Estimates for ideal, clean interfaces

crystal, method, remark, work of separation [J/m²]
anti-ThCr2Si2-type La₂BiO₂(101)/rhombohedral Ti₅Al₂C₃(0001) stack, estimated r²SCAN+rVV10, -, 2.7
body-centered cubic Ta(100)/tetragonal PdS(001) stack, estimated r²SCAN+rVV10, this method failed a lab check: work of separation, 4.3
Fm-3m Ni(100) on I41/a SrMoO4(001), estimated r²SCAN+rVV10, this method failed a lab check: work of separation, 1.2
tetragonal TiSb₂(110)/L12 NbRh₃(110) stack, estimated r²SCAN+rVV10, -, 3.5
Be(0001) on PbF2(110) (fluorite structure), estimated r²SCAN+rVV10, this method failed a lab check: a work of adhesion's change between two substrates, 0.4
hexagonal Nb₃S₄(101̄0)/cubic GaAs(110) stack, estimated r²SCAN+rVV10, this method failed a lab check: work of separation, 1.1
P-3m1 Ta2C(10-10) on Im-3m Na(110), estimated r²SCAN+rVV10, -, 1.9
CaCu5-type YCo₅(101̄0)/3C-Ag(111) stack, estimated r²SCAN+rVV10, -, 2.6
Sr(001) on BaF2(111) (fluorite structure), estimated r²SCAN+rVV10, this method failed a lab check: a work of adhesion's change between two substrates, 0.5
hexagonal TiB₂(0001)/tetragonal BaAu₂O₄(110) stack, estimated r²SCAN+rVV10, this method failed a lab check: work of separation, 6.1
orthorhombic Zr₃AlN(010)/cubic TaC(100) stack, estimated r²SCAN+rVV10, -, 3.4
body-centered cubic W(100)/inverse perovskite Ti₃InN(111) stack, estimated r²SCAN+rVV10, -, 4.7